# Estimates from a network trained on simulations for materials that may not exist (not simulated directly)

With ML-HSE, we obtain for ScP3O9 (P21/m) an energy of formation of -2.62 eV per atom.

With ML-r²SCAN, we obtain for Cr2LiN3 (Cmcm) an energy of formation of -0.57 eV per atom.

With ML-r²SCAN, we obtain for CuLa2O6Ta (P2_1/c) an energy of formation of -3.09 eV per atom.

Calculations on Pb3Se4Sr (I4/mmm) with ML-r2SCAN+rVV10 yield an energy of formation of -1.10 eV per atom.

Calculations on ScFeGeTe (P3m1) with ML-r²SCAN yield an energy of formation of -0.52 eV per atom.

Calculations on Po2Si (I4_1) with ML-HSE yield an energy of formation of 0.10 eV per atom.

With ML-r²SCAN, we obtain for Be3P4Zn3 (Pmm2) an energy of formation of -0.24 eV per atom.

Calculations on FOS3V3 (Pmma) with ML-GGA-PBEsol yield an energy of formation of -1.58 eV per atom.